Values estimated by a neural network for real and hypothetical materials (not first-principles results).

ML-r2SCAN meta-GGA run on Pd2OsO6 in P42/mnm finished: shear modulus = 74 GPa